Values estimated by a neural network for real and hypothetical materials

* Ag4Cu8As3P6Se12 (space group P21): ML-r2SCAN+rVV10 (remark: without LO-TO splitting) highest optical phonon frequency at Γ 449 cm^-1